Machine-learning estimates, not calculations

With estimated HSE06, we obtain for the Na_Si substitutional defect with the Sn-on-C substitution as its nearest neighbour in 4H-SiC (remark: shallow levels aren't counted) a (+3/+2) level measured from the valence band maximum of 0.27 eV.